- orthorhombic LiAsF6·H2O (space group Imma, no. 74): ML-r²SCAN mh* 10 m₀
- (010) monoclinic Sr3EuDy2Al9O21 surface (space group Pc, no. 7): ML-r²SCAN surface energy 1.5 J/m^2
- (121) orthorhombic K3AlN2 surface (space group Ibam, no. 72): ML-RPBE RPBE adsorption energy of H -0.5 eV
- SrPd5(10-10)/RuSb2(010): ML-r2SCAN+rVV10 (remark: this method failed a lab check) work of separation W_sep 2.5 J/m^2
- SrPd2Au2 (space group P21/m): ML-r2SCAN+rVV10 formation energy from the elements -0.5 eV atom⁻¹
- monoclinic MgAu2F8 (space group P21/c, no. 14), one gold and one magnesium atom with their lattice sites swapped, charge: 0: ML-r²SCAN formation energy of a pair of neighbouring anti-site defects 2.2 eV
- Ti9Be10Fe5ClF2 (space group R-3): ML-r²SCAN shear modulus 81 GPa
- Pd3S(001) on top of CdP2(010): ML-r2SCAN+rVV10 with HSE06 band edges (remark: this method failed a lab check) φBn 1.4 eV
- trigonal Zr4NSb2P (space group P-3m1, no. 164): ML-r²SCAN K0 135 GPa
- monoclinic AuNpS2F (space group P21/m, no. 11): ML-r2SCAN+rVV10 mh* 1.6 m₀
- triclinic Cs2Ba3MnTe5 (space group P1, no. 1): ML-r2SCAN+rVV10 K0 22 GPa
- Ag3Ge2Si3As6 (space group I-43m), temperature: 300: ML-r²SCAN isotope-pure κph at T = 300 K, averaged over directions (BTE, r2SCAN) 0.7 W/(m K)